Rough figures, taken from calculations and perturbed at random.

The table lists the approximate dielectric-dependent hybrid with spin–orbit coupling hole barrier from the first layer into the second for a β-(Al$_{x}$Ga$_{1-x}$)$_{2}$O$_{3}$ (x = 0.25)/β-Al$_{x}$In$_{1-x}$GaO$_{3}$ (x = 0.75) heterostructure (substrate: β-Al$_{0.75}$In$_{0.25}$GaO$_{3}$($\bar{2}$01)) (remark: this method failed a lab check: barrier for holes) as 0.14 eV.
For a bilayer with SnSb$_{2}$Te$_{4}$ on top of SnSe$_{2}$ (remark: unreliable, as it has next to no gap; this method failed a lab check: barrier for holes), approximate r²SCAN+rVV10 with HSE06 band edges gives the hole barrier from the lower sheet into the upper as -1.4 eV.
Here the metastable transition level below conduction band (0/-1) for Sc substituting for Hf complexed with Sc substituting for Hf in HfO$_{4}$Zr (Pc, no. 7, atomically ordered alloy) is given by approximate HSE06 hybrid DFT as about 4.1 eV.
We consider the In$_{0.5}$Ga$_{0.5}$P/GaAs(001) heterojunction with an interfacial H interstitial (2D concentration of 1.56×10¹⁴ atoms per cm²), for which the approximate r2SCAN meta-GGA segregation energy (from the interior of In0.5Ga0.5P) is 0.01 eV.
We report the approximate r2SCAN meta-GGA vacancy formation energy for the Ag–vacancy pair moving on the Ti sublattice in Ti (P6$_{3}$/mmc, no. 194, hcp) as about 2.3 eV.
For the transition level above valence band (+1/0) for a H interstitial complexed with Mg substituting for Al in AlN, the approximate PBE0 value is about 0.68 eV.
We consider the N-on-P substitutional defect at the interface of In$_{0.5}$Al$_{0.5}$P on (001)-oriented In$_{0.5}$Ga$_{0.5}$P (2D concentration of 1.55×10¹⁴ atoms per cm²), for which the approximate r2SCAN meta-GGA partition energy (inside In0.5Al0.5P less inside In0.5Ga0.5P) is about -0.7 eV.
If you need the transition level above valence band (+1/0) for a missing Zr atom complexed with Ta substituting for Zr in monoclinic O$_{2}$Zr (P2$_{1}$/c, no. 14) (remark: the host may rearrange around Ta_Zr–v_Zr(+1); the host may rearrange around Ta_Zr–v_Zr(0)), approximate PBE0 gives about 2.38 eV.
With approximate HSE06 hybrid DFT, the binding energy (positive if they attract) (between neutral defects) for a missing N atom complexed with P substituting for N in GaN is 0.4 eV.
Using approximate r2SCAN meta-GGA, we find that the transition level above valence band (+2/+1) for a missing Ga atom complexed with Zn substituting for Ga in beta-Ga$_{2}$O$_{3}$ (C2/m, no. 12) (remark: Zn_Ga–v_Ga(+2) can rearrange into a lower defect; the host may rearrange around Zn_Ga–v_Ga(+2); Zn_Ga–v_Ga(+1) can rearrange into a lower defect; the host may rearrange around Zn_Ga–v_Ga(+1); Zn_Ga–v_Ga can rearrange into a lower defect) is about 0.07 eV.
